Surrogate-model predictions for materials that may not exist (not first-principles results).

Formula, Method, Remark, Effective work function [eV]
Tl3Hf on amorphous HfO2, ML-r2SCAN meta-GGA, a learned potential made the glass; this method failed a lab check, 3.59
TcRu in contact with a-HfO₂, ML-r2SCAN meta-GGA, a learned potential made the glass; this method failed a lab check, 4.24
Co3Zr on amorphous HfO2 with 2 O/nm² between them, ML-r2SCAN meta-GGA, a learned potential made the glass; this method failed a lab check, 4.01
"crystalline W₃MoC₄ in contact with a-HfO₂, interfacial oxygen 4.5 nm⁻²", ML-r2SCAN meta-GGA, a learned potential made the glass; this method failed a lab check, 5.22